Estimated by a model fitted to DFT

ML-r2SCAN+rVV10 run on Ni₂Si(101) deposited on NdCd(111) finished: work of interfacial separation = 2.9 J/m^2
ML-r2SCAN+rVV10 run on ZrNi₃(0001) deposited on K₂Pt(111) (remark: this method failed a lab check: work of separation) finished: work of interfacial separation = 1.7 J/m^2
ML-r2SCAN+rVV10 run on Sr-ended SrHfO₃(010)–CuAu(101) interface (remark: this method failed a lab check: a work of adhesion's change between two substrates) finished: work of separation (WoS) = 0.95 J/m^2
ML-r2SCAN+rVV10 run on TaB(010) deposited on LuPd(110) finished: work of interfacial separation = 3.69 J/m^2
ML-r2SCAN+rVV10 run on HgI₂(001) deposited on Na₃Sb(0001) finished: work of interfacial separation = 0.63 J/m^2
ML-r2SCAN+rVV10 run on Mg(0001) deposited on FePt(001) finished: work of interfacial separation = 3.27 J/m^2
ML-r2SCAN+rVV10 run on Pt-ended PtCoO₂(0001)–Mg(0001) interface (remark: this method has passed no lab check, and failed one on pairs that react) finished: work of separation (WoS) = 4.44 J/m^2
ML-r2SCAN+rVV10 run on Bi₂GeO₅(110) deposited on RuP₂(010) finished: work of interfacial separation = 1.44 J/m^2
ML-r2SCAN+rVV10 run on CaO(100) deposited on FeBO₃(101̄1) finished: work of interfacial separation = 1.33 J/m^2
ML-r2SCAN+rVV10 run on ScGe(111) deposited on Ti₂GaC(0001) finished: work of interfacial separation = 3.38 J/m^2
ML-r2SCAN+rVV10 run on Pc Ag2ZnSiS4(010) on P-3m1 CaMg2As2(10-11) finished: work of interfacial separation = 0.63 J/m^2
ML-r2SCAN+rVV10 run on ZrH₂(112) deposited on NiSi(011) finished: work of interfacial separation = 3.18 J/m^2
ML-r2SCAN+rVV10 run on Pt₂Si(100) deposited on Y₂BiO₂(103) finished: work of interfacial separation = 1.78 J/m^2
ML-r2SCAN+rVV10 run on Os(0001) on ZrN(110) (rock salt structure) (remark: this method has passed no lab check, and failed one on pairs that react) finished: work of separation (WoS) = 3.81 J/m^2
ML-r2SCAN+rVV10 run on V₃Si(100) deposited on ZrSi(010) finished: work of interfacial separation = 3.47 J/m^2
ML-r2SCAN+rVV10 run on HfRu(100) deposited on YbIn(110) finished: work of interfacial separation = 3.38 J/m^2